Estimates, from a fitted model

# ML-estimated mean atomic volume [Å³]; ML-estimated fusion temperature [K]; ML-estimated formation enthalpy [eV/atom]; ML-estimated Debye temperature θ_D [kelvin]; ML-estimated rigidity modulus [GPa]
YFe0.81Sc0.19O3 is 11.6, 2000, -3.00, 534, 79
Li2.7Co0.3As is 15.3, 1200, -0.68, 426, 34
H3MoPS7 is 20, 580, -0.34, 209, 7.7
Zn4Na3P3H12O19 is 10.0, 810, -1.75, 402, 22
cubic Ca3NBr3 (I4132) is 26, 1300, -1.98, 272, 23
ZnRbN is 19.5, 1100, -0.15, 280, 30
DyFe0.9Ga0.1O3 is 11.4, 2000, -2.86, 480, 80
PdK7 is 60, 470, 0.00, 111, 1.9
MoRbP2H4O9 is 12.3, 820, -1.90, 340, 19
Ga1.96Sn0.04O3 is 10.5, 1900, -2.25, 552, 80
BaSn0.12Pb2.88 is 33, 980, -0.47, 132, 16
P2H18AuC14I4Cl2 is 15.0, 470, -0.04, 173, 4.5
Cs5AsI4O12 is 22, 820, -1.27, 169, 11
SnLi3B is 15.2, 1000, -0.30, 397, 32
Ag22Co3H8 is 13.4, 880, 0.17, 229, 29
TlCuHgPPt4 is 16.9, 1100, -0.27, 171, 36
MnLi6Se4 is 19.5, 1300, -1.30, 309, 22
In2FeS3.14Se0.86 is 23, 1300, -0.68, 230, 20
Tb3KI9Cl is 40, 920, -1.71, 117, 7.7
Sr2GeRuO6 is 12.0, 1800, -2.34, 444, 62
VAs2Sn2O9 is 14.2, 1100, -1.79, 320, 28
Sr2H2W3O12 is 13.0, 1200, -2.37, 296, 29
Hf3Co (Cmcm) is 19.2, 1700, -0.27, 234, 48
NaAg3Ir2O6 is 13.1, 1200, -0.74, 245, 30